# A fitted model's guesses for known or invented materials (not first-principles results)

According to ML-HSE06 hybrid DFT, Co on Sc's site in Sc2(CN2)3 [R-3c] (remark: further charges may be stable) has an acceptor level (0/-) above E_v of 1.43 eV.
According to ML-r2SCAN meta-GGA, the (01-15) surface plane of Os2Tm3La2 [R3m] has an E_vac − E_F of 2.81 eV.